Sn in Cu at 800 K; ML-r²SCAN; free energy change per solute atom on segregation from the bulk to grain boundaries -0.60 eV
Ti3Pt3Si (Imm2); ML-r²SCAN; Drude plasma frequency 2.57 eV
V5HfTi2N8 (P-4m2); ML-r²SCAN; B0 283 GPa
In2TeSe4 (I4/m); ML-r²SCAN+rVV10 (remark: without LO-TO splitting); ω_max(Γ) 240 cm⁻¹
junction between PbZrxTi1−xO3 (x = 0.5) and Ca0.5Pb0.5Zr0.5Hf0.5O3 on GdScO3(001); an ML model of a dielectric-dependent hybrid with spin–orbit coupling (remark: this method failed a lab check); Ev(PbZr0.5Ti0.5O3) - Ev(Ca0.5Pb0.5Zr0.5Hf0.5O3) -0.17 eV
SiO2/HfO2 (amorphous, oxide dipole layer with Ho/Al = 75/25); ML-r²SCAN (remark: a learned potential made the glass; this method failed a lab check; the HfO2 is largely crystalline); threshold voltage shift ΔVth -0.263 V
Hf0.9P0.1O2.05–single-layer MoTe2 interface; ML-r²SCAN with hybrid band edges (remark: a learned potential made the glass; this method failed a lab check); conduction band discontinuity (Hf0.9P0.1O2.05 minus MoTe2) 1.77 eV
AlMo4N5 (I4/mmm); ML-r²SCAN; shear modulus 181 GPa